Surrogate-model predictions (not calculations).

Crystal, Space group, Case, Theory, Remark, Ionization potential [eV]
MgCdTe2, I-42d, "(101) surface, from the bulk band edges", ML-r2SCAN+rVV10, -, 6.0
Y2Ho2HgTeAu4S8, P222, "(100) facet, from the bulk band edges", ML-DFT-HSE06, 4f levels left out, 5.7
HgCdCaP2, P-3m1, "(0001) facet, from the bulk band edges", ML-DFT-HSE06, -, 4.5
Mo2SnCoMnO11, Cmce, "(010) facet, from the bulk band edges", ML-r2SCAN+U, -, 7.9
Tc4CS3Cl3, Cmc21, "(110) facet, from the bulk band edges", ML-DFT-r2SCAN, -, 6.0
Mn2BaP2, I4/mmm, "(103) facet, from the bulk band edges", ML-r2SCAN+rVV10, -, 3.5
FeCsP2O7, P21/c, "(110) facet, from the bulk band edges", ML-DFT-HSE06, -, 7.6
VMnO4, Imma, "(112) facet, from the bulk band edges", ML-r2SCAN+U, -, 6.9
VAl2F9, P-31m, "(10-11) facet, from the bulk band edges", ML-r2SCAN+U+rVV10, -, 9.0
MnCa5O6, C2/m, "(101) facet, from the bulk band edges", ML-DFT-HSE06, -, 4.1
ScCuEuSeS2, Cmcm, "(001) facet, from the bulk band edges", ML-DFT-HSE06, -, 4.9
FeGa2AlLa4O12, R-3, "(10-11) facet, from the bulk band edges", ML-r2SCAN+U, -, 5.6
Y11CuW12O48, C2/m, "(001) surface, from the bulk band edges", ML-DFT-HSE06, -, 5.2
NaSbSe2, C2/c, "(001) facet, from the bulk band edges", ML-DFT-HSE06, -, 4.8
tetragonal double perovskite WZnSr2O6, -, "(100) facet, from the bulk band edges", ML-DFT-r2SCAN, -, 6.6
CuAl2NbBaS6, Pmma, "(001) facet, from the bulk band edges", ML-DFT-HSE06, -, 4.3
TeMoO5, P4/n, "(001) facet, from the bulk band edges", ML-r2SCAN+rVV10, -, 8.2
Ba2FeB2O6, P-1, "(001) facet, from the bulk band edges", ML-DFT-HSE06, -, 3.7
InS, Pnnm, "(100) facet, from the bulk band edges", ML-DFT-r2SCAN, -, 6.8
MgCN2, I-42d, "(110) surface, from the bulk band edges", ML-DFT-HSE06, -, 7.0
VSe, P63/mmc, "(10-12) surface, from the bulk band edges", ML-DFT-r2SCAN, -, 4.4
PuLi2K2S4, C2/m, "(111) facet, from the bulk band edges", ML-DFT-r2SCAN, -, 4.4
GeO2, P3221, "(01-11) surface, from the bulk band edges", ML-DFT-HSE06, -, 10.2
Au2CaS2, I41/amd, "(101) facet, from the bulk band edges", ML-r2SCAN+rVV10, -, 5.0
HgCs2S2, I4/mmm, "(101) facet, from the bulk band edges", ML-DFT-HSE06, -, 4.2
Y12SnO20, I23, "(110) surface, from the bulk band edges", ML-DFT-HSE06, -, 6.0
Sc2BaAs3PO14, P-1, "(1-10) facet, from the bulk band edges", ML-DFT-HSE06, -, 8.9
Li2CsI2Cl, Cmcm, "(131) facet, from the bulk band edges", ML-r2SCAN+rVV10, -, 6.2
Al4InSb5, Imm2, "(110) facet, from the bulk band edges", ML-r2SCAN+rVV10, -, 4.9
Ca2V2O9, C2/c, "(111) facet, from the bulk band edges", ML-DFT-r2SCAN, -, 6.6
Mn4O7, P-1, "(121) facet, from the bulk band edges", ML-DFT-r2SCAN, -, 6.3
Ag2ZnSrGeS5, P-1, "(001) facet, from the bulk band edges", ML-DFT-HSE06, -, 5.4